Short answer: ML-estimated lattice part of the thermal conductivity of HoMg$_2$Se$_2$ is 4.90 W/(m K).
Short answer: ML-estimated lattice part of the thermal conductivity of Nb$_{0.86}$Fe$_{0.3}$Co$_{0.7}$Sb is 3.38 W/(m K).